a-TbYO3/1L tungsten disulfide
functional: ML-r2SCAN with hybrid band edges
remark: a learned potential made the glass; this method failed a lab check; 4f levels left out
electron injection barrier: 3.04 eV

orthorhombic sulfur dioxide (P2_12_12_1), (001) surface plane, from the bulk band edges
functional: ML-r2SCAN+rVV10
ionization potential: 8.13 eV

Mn3AlB8 (P6/mmm)
functional: ML-DFT (LDA)
G: 160 GPa

Ag2Ga2SeS3 (C2), Ru on Ga's site
functional: an ML model of the study of a defect (r2SCAN, against HSE06's band edges)
remark: further charges may be stable
E_form (mid-gap Fermi level, growth conditions favoring the defect): 1.90 eV

amorphous In0.23Bi0.04Se0.73
functional: ML-r2SCAN+rVV10
remark: a learned potential made the glass
formation energy per atom (E_form): -0.31 eV per atom

1L MoSi2N4 supported on bismuth(0001)
functional: ML-r2SCAN+rVV10
unrelaxed work of separation W_sep: 0.24 J m⁻²

CrGa2 (I4/mmm), (001) surface
functional: ML-DFT-r2SCAN
surface energy σ: 1.08 J m⁻²

amorphous Ba0.08Ge0.58Se0.34
functional: ML-DFT-r2SCAN
remark: a learned potential made the glass
static relative permittivity: 22.4

monoclinic Cr(OCN)2 (C2/m), (111) surface plane
functional: ML-DFT-r2SCAN
ionization potential: 5.37 eV

monoclinic IrTa7Nb7ReO40 (Cm)
functional: ML-DFT-r2SCAN
static dielectric constant: 27.7

In0.625Ga0.375As/Hg0.5Zn0.5Se interface, pseudomorphic on Al0.6875Ga0.3125As(001)
functional: ML-HSE06+SOC
remark: this method failed a lab check
conduction-band edge of the second layer above that of the first layer: -0.34 eV

tetragonal Zn2GeSiP4 (I-4), Ni dopant on a Si site (NiSi)
functional: ML-DD-RSH-CAM
remark: further charges may be stable
(+/0) charge transition level above the VBM: 0.05 eV

Er3Si5 in contact with 6H-SiC(0001)
functional: ML-r2SCAN with HSE06 band edges
remark: this method failed a lab check; 4f levels left out
n-type barrier height: 1.00 eV

pyrite-type SnN2, P dopant on a N site (PN)
functional: ML-r2SCAN with HSE06 band edges
remark: further charges may be stable
(+/0) charge transition level above the VBM: 0.35 eV

MnBeF4 (Pnma)
functional: ML-DFT-r2SCAN
effective mass (holes): 21.4 m0

monoclinic La3N4Al7 (C2/m), Al–N antisite pair, charge: 0
functional: ML-DFT-r2SCAN
formation energy of a close antisite pair: 2.95 eV